Formula  Space group  Method  Interband ε2 (1 eV)
BaIn3Pd2  Cmcm  ML-r²SCAN  29
CDy2Ir4  Immm  ML-r²SCAN  34
Ag4Ge2Mg16Rh3Ru2  P-42m  ML-r²SCAN  38
Ca2Ni4InAs3  P-4m2  ML-r²SCAN  20